Estimated by a model fitted to DFT

ML-predicted r2SCAN+rVV10 predicts that fcc Cu (100)/cubic C (111) (remark: this method failed a lab check: work of separation) has a work of separation of 3.9 J/m². ML-predicted r2SCAN+rVV10 predicts that P-6m2 MoC(11-20) on P63/mmc Nb2AlC(0001) has a work of separation of 5.2 J/m². ML-predicted r2SCAN+rVV10 predicts that Imm2 SrSi6N8(100) on F-43m BP(110) has a work of separation of 2.1 J/m². ML-predicted r2SCAN+rVV10 predicts that rhombohedral HgIn (01-12)/cubic HoTe (100) has a work of separation of 1.1 J/m². ML-predicted r2SCAN+rVV10 predicts that the interface between AgMg (110) and Ni2Si (100) (remark: this method has passed no lab check, and failed one on pairs that react) has a work of separation of 2.5 J/m². ML-predicted r2SCAN+rVV10 gives P-62m Pd2Ge(11-21) on Pm-3n Cr3Si(110) a work of separation of 4 J/m². ML-predicted r2SCAN+rVV10 predicts that orthorhombic CrB (111)/body-centered cubic W (110) has a work of separation of 5.4 J/m². ML-predicted r2SCAN+rVV10 predicts that rhombohedral PdCoO2 (0001)/cubic GaSb (110) (remark: this method failed a lab check: work of separation) has a work of separation of 3.1 J/m². ML-predicted r2SCAN+rVV10 gives γ-Ni (100)/orthorhombic Sb2Se3 (100) (remark: this method failed a lab check: work of separation) a work of separation of 2.5 J/m². ML-predicted r2SCAN+rVV10 gives orthorhombic Ag3Sn (100)/WC-type ZrTe (11-20) a work of separation of 1.3 J/m². ML-predicted r2SCAN+rVV10 gives cubic Mo3Ge (100)/tetragonal TiAl (001) a work of separation of 4.6 J/m². ML-predicted r2SCAN+rVV10 predicts that anti-ThCr2Si2-type Gd2BiO2 (001)/rhombohedral LaCuO2 (01-12) (remark: this method failed a lab check: work of separation) has a work of separation of 1.6 J/m².